Machine-learning estimates, not calculations

compound & symmetry & system & theory & remark & result \\
\hline
HfZrO4 & Pc & Al on Hf's site next to Re on Zr's site, an ordered alloy & estimated HSE06 & shallow levels aren't counted & transition level for +1/0 relative to the VBM 3.05 eV \\
β-Ga2O3 & C2/m & nearest-neighbor pair of a C interstitial and Ti replacing a Ga atom & surrogate HSE06 & shallow levels aren't counted & E(+1/0) − E_VBM 3.53 eV \\
4H-SiC & - & La occupying one C site in the first coordination shell of the Ge-on-Si substitution & surrogate HSE06 & shallow levels aren't counted & transition level above valence band (+3/+2) 0.48 eV \\
fluorite CaF2 & - & complex of a single Al atom replacing Ca and a single F vacancy at nearest-neighbour separation & surrogate HSE06 & shallow levels aren't counted & energy of the -1/-2 transition above the valence band top 9.21 eV \\
α-GaN & - & F occupying one N site adjacent to one Li atom in an interstitial position & ML-HSE06 & shallow levels aren't counted & E(+3/+1) − E_VBM 1.96 eV \\
diamond (C) & - & Cl atom at an interstitial site paired with a Cl interstitial & ML-estimated HSE06 & shallow levels aren't counted & location of ε(+2/+1) above the valence band edge 1.36 eV \\
β-Si3N4 & - & nearest-neighbour pair of the Fe_Si substitutional defect and the Nb_Si substitutional defect & ML-HSE06 & shallow levels aren't counted & position of the -2/-3 level above the VBM 5.35 eV \\
crystalline InGaZnO4, with Ga and Zn ordered in rows & - & nearest-neighbor pair of an In atom at an interstitial site and La replacing a Zn atom & ML-estimated HSE06 & shallow levels aren't counted & (+2/+1) level measured from the valence band maximum 2.86 eV \\
bulk 2H-MoS2 & - & Cl replacing a S atom next to interstitial Li & ML-HSE06 & shallow levels aren't counted & thermodynamic charge transition level (+2/+1) from the valence band 0.54 eV \\
w-AlN & - & single Re atom replacing Al and Fe on the Al sublattice on neighbouring sites & ML-estimated HSE06 & shallow levels aren't counted & energy of the +3/+2 transition above the valence band top 0.59 eV \\
m-HfO2 & - & first-neighbour pair formed by the Ag_Hf substitutional defect and a single Sr atom replacing Hf & ML-predicted HSE06 & shallow levels aren't counted & ε(-3/-4) referenced to the valence band edge 2.5 eV \\
quartz-type GeO2 & - & P at a site normally held by Ge and one Se atom in place of a host O atom side by side & ML-HSE06 & shallow levels aren't counted & E(+3/+2) − E_VBM 0.37 eV \\
hafnon, HfSiO4 & - & complex of a vacant Hf site and a Si vacancy & estimated HSE06 & shallow levels aren't counted & transition level above valence band (-5/-8) 3.85 eV \\
alpha-quartz SiO2 & P3221 & Fe at a site normally held by Si in the first coordination shell of an extra O atom between lattice sites & ML-predicted HSE06 & shallow levels aren't counted & ε(-2/-3) − E_V 5.51 eV \\
ZrSiO4 & I41/amd & extra, interstitial silicon atom beside carbon on the zirconium site & ML-estimated HSE06 & shallow levels aren't counted & position of the +4/+2 level above the VBM 2.8 eV \\
bulk 2H-WSe2 & - & Hf on W's site next to Ta on W's site & ML-predicted HSE06 & shallow levels aren't counted & transition level for -1/-2 relative to the VBM 0.62 eV \\
zinc-blende GaP & F-43m & 1NN complex of Y substituting for Ga with Cd on the Ga sublattice & estimated HSE06 & shallow levels aren't counted & (0/-1) level measured from the valence band maximum 0.1 eV \\
monoclinic ZrO2 & P21/c & C atom occupying an O site next to W substituting for Zr & ML-predicted HSE06 & shallow levels aren't counted & ε(+4/0) − E_V 2.38 eV \\
wurtzite ZnO & P63mc & nearest-neighbor pair of an extra, interstitial Li atom and As at a Zn site & estimated HSE06 & shallow levels aren't counted & transition level above valence band (+3/+2) 0.92 eV \\
α-Al2O3 & - & Ca_Al-O_Al pair & ML-HSE06 & shallow levels aren't counted & -5/-6 ionization level above the VBM 7.9 eV \\
zinc-blende InP & - & P_In-Sc_In pair & ML-HSE06 & shallow levels aren't counted & ε(+2/+1) above the valence band maximum 0.94 eV \\
hexagonal BN & - & nearest-neighbor pair of titanium in place of one boron atom and hafnium substituting for boron & surrogate HSE06 & shallow levels aren't counted & transition level above valence band (+2/+1) 1.85 eV \\
SiGe, ordered as zinc blende (the real alloy is random) & - & Au_Si-N_i complex & ML-predicted HSE06 & shallow levels aren't counted & location of ε(0/-1) above the valence band edge 0.45 eV \\
B1 MgO & - & one P atom in place of a host O atom directly beside the Zr_Mg substitutional defect & surrogate HSE06 & shallow levels aren't counted & ε(+2/+1) above the valence band maximum 1.56 eV \\
cubic Sc2O3 & - & Cu on Sc's site next to Zr on Sc's site & ML-predicted HSE06 & shallow levels aren't counted & energy of the +2/+1 transition above the valence band top 0.37 eV \\
diamond cubic Si & - & interstitial cobalt beside bismuth at a silicon site & surrogate HSE06 & shallow levels aren't counted & transition level above valence band (+2/+1) 0.71 eV \\
wurtzite BeO & - & interstitial Fe atom adjacent to the W-on-Be substitution & ML-predicted HSE06 & shallow levels aren't counted & 0/-1 ionization level above the VBM 7.6 eV \\
hexagonal La2O3 & P-3m1 & nearest-neighbor pair of substitutional F on the O sublattice and a Be atom occupying a La site & ML-HSE06 & shallow levels aren't counted & 0/-2 ionization level above the VBM 4.9 eV \\
Si2N2O & Cmc21 & B_Si-Ni_i complex & estimated HSE06 & shallow levels aren't counted & (0/-1) level measured from the valence band maximum 3.7 eV \\
In0.5Ga0.5As, with In and Ga in alternate (001) planes (the real alloy is mostly random) & - & interstitial Cl in the first coordination shell of a vacancy left by a missing As atom & ML-predicted HSE06 & shallow levels aren't counted & +2/+1 level, VBM-referenced 0.17 eV \\
zinc-blende ZnSe & - & complex of S at a Se site and a Cl atom at an interstitial site & ML-predicted HSE06 & shallow levels aren't counted & transition level for +1/0 relative to the VBM 0.76 eV \\
rhombohedral LaAlO3 & - & complex of sodium substituting for lanthanum and phosphorus on the aluminum site & surrogate HSE06 & shallow levels aren't counted & thermodynamic 0/-2 level above the valence band 4.69 eV \\